Estimates from a network trained on simulations for known or invented materials

Task: estimate the ML-r2SCAN+rVV10 result for the interface between Cu(001) and TiSi(110) (FeB structure) (remark: this method failed a lab check).
Answer: work of separation 2.92 J/m²

Q: What does ML-r2SCAN+rVV10 give for the interface between Fe(110) and BN(110) (zinc blende structure) (remark: this method failed a lab check)?
A: The work of separation is 2.53 J/m².

Task: estimate the ML-r2SCAN+rVV10 result for Sr(001) on B-ended ScB2(0001) (aluminium diboride structure) (remark: this method failed a lab check).
Answer: work of separation 3.05 J/m²

Q: What does ML-r2SCAN+rVV10 give for Cu(111) on N-ended Ti3AlN(111) (antiperovskite structure) (remark: this method failed a lab check)?
A: The work of separation is 3.08 J/m².

Q: What does ML-r2SCAN+rVV10 give for the interface between Cr(110) and Ni2B(101) (CuAl2 structure) (remark: this method failed a lab check)?
A: The work of separation is 4.54 J/m².

Task: estimate the ML-r2SCAN+rVV10 result for the interface between Co(0001) and B-ended MoB2(0001) (rhombohedral MoB2 structure) (remark: this method failed a lab check).
Answer: work of separation 4.18 J/m²

Task: estimate the ML-r2SCAN+rVV10 result for V(110) on ZrSiO4(100) (zircon structure) (remark: this method failed a lab check).
Answer: work of separation 1.87 J/m²

Q: What does ML-r2SCAN+rVV10 give for the interface between Pd(001) and ZrC(110) (rock salt structure) (remark: this method failed a lab check)?
A: The work of separation is 4.43 J/m².